ML-r²SCAN+rVV10 gives orthorhombic Mg2SiO4(100) covered by hexagonal Mg(10-10) (remark: this method failed a lab check) a work of separation per unit area of 1.04 J m-2.

ML-r²SCAN+rVV10 gives cubic CaO(100) covered by orthorhombic Bi2S3(100) (remark: this method failed a lab check) a work of separation per unit area of 0.40 J m-2.

ML-r²SCAN+rVV10 gives Fd-3m PrPt2(110) on Fm-3m Ni(111) (remark: this method failed a lab check) a work of separation per unit area of 3.30 J m-2.

ML-r²SCAN+rVV10 gives P21/c CaTiSiO5(100) on P63/mmc YSF(0001) (remark: this method failed a lab check) a work of separation per unit area of 1.13 J m-2.

ML-r²SCAN+rVV10 gives hexagonal GaS(0001) covered by orthorhombic Ba2ZnAs2(110) (remark: this method failed a lab check) a work of separation per unit area of 0.33 J m-2.

ML-r²SCAN+rVV10 predicts that Im-3m Mo(110) on F-43m ZnTe(110) (remark: this method failed a lab check) has a work of separation per unit area of 1.94 J m-2.

ML-r²SCAN+rVV10 gives Cmcm ZrSi(010) on Pm-3m Cu3Au(100) (remark: this method failed a lab check) a work of separation per unit area of 3.25 J m-2.

ML-r²SCAN+rVV10 gives cubic C(100) covered by cubic Fe(100), fit 2 (remark: this method failed a lab check) a work of separation per unit area of 4.80 J m-2.

ML-r²SCAN+rVV10 predicts that tetragonal Dy2O2Te(101) covered by cubic PbTe(111) (remark: this method failed a lab check) has a work of separation per unit area of 0.82 J m-2.

ML-r²SCAN+rVV10 predicts that monoclinic ZrO2(110) covered by hexagonal Zr(10-11) (remark: this method failed a lab check) has a work of separation per unit area of 2.31 J m-2.

ML-r²SCAN+rVV10 gives cubic CoO(100) covered by TaN(10-10) [P-6m2] (remark: this method failed a lab check) a work of separation per unit area of 2.55 J m-2.

ML-r²SCAN+rVV10 gives Cmce Ga(001) on P42/mnm GeO2(100) (remark: this method failed a lab check) a work of separation per unit area of 0.74 J m-2.

ML-r²SCAN+rVV10 gives matlockite-type PbBrF(001) covered by hexagonal GaS(0001) (remark: this method failed a lab check) a work of separation per unit area of 0.22 J m-2.

ML-r²SCAN+rVV10 predicts that Pm-3m ZrRh3(110) on F-43m InAs(110) (remark: this method failed a lab check) has a work of separation per unit area of 3.03 J m-2.

ML-r²SCAN+rVV10 gives rhombohedral AlF3(01-12) covered by tetragonal LiOH(001) (remark: this method failed a lab check) a work of separation per unit area of 0.15 J m-2.

ML-r²SCAN+rVV10 gives monoclinic Cu2SnS3(010) covered by monoclinic Sr2B2O5(001) (remark: this method failed a lab check) a work of separation per unit area of 1.01 J m-2.